Rough figures, taken from calculations and perturbed at random.

Result for Pnnm RuP2(010) on F-43m AlP(111)A, approximate r²SCAN+rVV10 level, interfacial work of separation: 1.47 J/m2.
Property: E(2+/1+) - E_VBM; system: a titanium–oxygen divacancy (V_Ti–V_O) in rutile (titanium dioxide) (remark: sensitive to the host's soft mode; the host may rearrange around v_O–v_Ti(+2); a lower state of v_O–v_Ti(+2) may be missing; the host may rearrange around v_O–v_Ti(+1)); approximate HSE06 value: about 0.4 eV.
The approximate HSE06 value of the band offset CBM(In0.5Al0.5As) − CBM(In0.5Ga0.5As) for the interface between In0.5Al0.5As and the In0.5Ga0.5As(001) substrate is about 0.67 eV.
Within the approximate r2SCAN approximation, the band line-up shift (Si0.75Ge0.25 minus Si) for N in place of Ge or Si at the interface of Si0.75Ge0.25 on Si(110) (1.19×10¹⁴ per cm²) (remark: another sort of site lies lower; the alloy is an ordered stand-in) takes the value 0.0 eV.
Property: band offset VBM(bottom layer) − VBM(top layer); system: a boron nitride/In2Se3-oct van der Waals heterostructure (remark: this method failed a lab check: barrier for holes); approximate r²SCAN+rVV10 with HSE06 band edges value: -0.6 eV.
Within approximate r2SCAN, the E_mig along [0 0 1] for Pt diffusing interstitially in germanium dioxide (GeO2) (P3121, α-quartz, charge state 0) comes to 0.7 eV.
The approximate r2SCAN functional places the highest transition state energy for dopant hopping for migration of the As_C–V_C pair in carbon (C) (Fd-3m, diamond-cubic, charge state -1) (remark: r2SCAN's barrier changed by -0.77 eV from the smaller supercell to the larger, so it may not be converged in the cell's size) at about 8.28 eV.
The metastable E(4−/5−) - E_VBM for a Ta–Si defect pair (Ta_Hf–Si_Hf) in ferroelectric orthorhombic hafnium oxide (remark: some electrons of Si_Hf–Ta_Hf(-4) may be the host's own; the host may rearrange around Si_Hf–Ta_Hf(-4)), according to approximate HSE06, is about 6.42 eV.
